ML estimates for possibly hypothetical materials (not first-principles results)

Q: What does ML-DFT (r2SCAN) give for monoclinic Al₂MoW₂O₁₂ (Cm, monoclinic)?
A: The electronic permittivity by r2SCAN is 3.36.

Q: What does ML-DFT (r2SCAN) give for rhombohedral K₃Rb₄LiCu₂O₆ (R32, rhombohedral)?
A: The electronic permittivity is 3.17.

Task: estimate the ML-DFT (r2SCAN) result for triclinic Ca₈Y₆Ga₄Se₄S₁₉ (P-1, triclinic).
Answer: electronic permittivity by r2SCAN 5.44

Q: What does ML-DFT (r2SCAN) give for cubic Zn₂Ge₃O₈ (P4₃32, cubic)?
A: The electronic permittivity is 3.65.